Q: What does ML-r2SCAN give for Cu4Hf2Zr in Immm?
A: The longitudinal sound speed is 4.44 km/s.

Q: What does ML-r2SCAN+rVV10 give for Y2ReAl3 in R-3m?
A: The longitudinal sound speed is 5.69 km/s.

Q: What does ML-r2SCAN+rVV10 give for HfF3 in C2/m?
A: The longitudinal sound speed is 3.94 km/s.

Task: estimate the ML-r2SCAN+rVV10 result for CsBP2S7 in P21/c.
Answer: longitudinal sound speed 3.29 km/s

Task: estimate the ML-r2SCAN result for SrZnGa2Si in Imm2.
Answer: longitudinal sound speed 4.72 km/s

Q: What does ML-r2SCAN give for Sr4Ca3Mg3ZrZnIn4 in Amm2?
A: The longitudinal sound speed is 3.83 km/s.

Task: estimate the ML-r2SCAN result for CaZrGaNi2Pt in R-3m.
Answer: longitudinal sound speed 4.50 km/s

Task: estimate the ML-r2SCAN result for Na2Te4O11 in P-1.
Answer: longitudinal sound speed 4.84 km/s

Q: What does ML-r2SCAN give for Mn in Pmna?
A: The longitudinal sound speed is 4.69 km/s.

Q: What does ML-r2SCAN give for Zr3TiSb3As4P3 in Pmmm?
A: The longitudinal sound speed is 5.35 km/s.

Task: estimate the ML-r2SCAN result for Hf6Sn3Ge4Pd2 in I-4m2.
Answer: longitudinal sound speed 4.29 km/s

Q: What does ML-r2SCAN give for La2ZnSnN in P4/mmm?
A: The longitudinal sound speed is 4.45 km/s.

Q: What does ML-r2SCAN give for NiFe9Zr2 in P4/mmm?
A: The longitudinal sound speed is 5.54 km/s.

Q: What does ML-r2SCAN give for SrRhAl6 in P4/mmm?
A: The longitudinal sound speed is 6.13 km/s.

Q: What does ML-r2SCAN give for Li3Zr6Al3Fe2Si4 in P-62m?
A: The longitudinal sound speed is 6.52 km/s.

Q: What does ML-r2SCAN+rVV10 give for C28H32Br2SrN8O2 in P-1?
A: The longitudinal sound speed is 3.46 km/s.

Q: What does ML-r2SCAN give for Co3Ni15Ge2Pd6W4 in I4/mcm?
A: The longitudinal sound speed is 5.40 km/s.

Task: estimate the ML-r2SCAN result for Ag2AuGaSe4 in I-42m.
Answer: longitudinal sound speed 3.27 km/s

Q: What does ML-r2SCAN give for Ca3YN4 in P4/mmm?
A: The longitudinal sound speed is 7.06 km/s.

Q: What does ML-r2SCAN give for Zn3AgSbO6 in R-3c?
A: The longitudinal sound speed is 5.42 km/s.

Task: estimate the ML-r2SCAN result for Ba2MgAl7 in C2/m.
Answer: longitudinal sound speed 5.44 km/s

Task: estimate the ML-r2SCAN result for SrCuGa3 in I4mm.
Answer: longitudinal sound speed 4.39 km/s

Task: estimate the ML-r2SCAN result for CaGe in Cmcm.
Answer: longitudinal sound speed 5.19 km/s

Q: What does ML-r2SCAN+U give for Rb6MnAs12 in Cccm?
A: The longitudinal sound speed is 2.61 km/s.